Q: What does ML-r2SCAN+rVV10 give for Cu2S5 (P212121)?
A: The electron effective mass is 1.05 m_e.

Task: estimate the ML-r2SCAN+rVV10 result for Mo(110) on ReB2(10−10) (rhenium diboride structure) (remark: this method failed a lab check).
Answer: work of separation 5.57 J/m²

Q: What does ML-r2SCAN+rVV10 give for InSiAgSnS5 (I-4)?
A: The hole mass is 1.17 m_e.

Q: What does ML-r2SCAN meta-GGA give for Ba2YThHO5 (Pmma)?
A: The predicted band gap is 3.58 eV.

Q: What does ML-r2SCAN+rVV10 give for the (110) surface of PdO (Fm-3m)?
A: The work function is 5.45 eV.

Q: What does an ML model of a dielectric-dependent hybrid + SOC give for the Sr0.5Pb0.5TiO3–YLuO3 heterointerface, coherently strained to (001)-oriented SrTiO3 (remark: this method failed a lab check)?
A: The hole barrier from the first layer into the second is 0.65 eV.

Q: What does ML-r2SCAN+U, with HSE06's ε∞ give for Y7TlCuNi7W8O48 (P1)?
A: The static dielectric constant is 17.0.

Task: estimate the ML-r2SCAN+U result for NaCrF4 (P21/c) (300 K).
Answer: isotopically pure lattice thermal conductivity 1.96 W/(m K)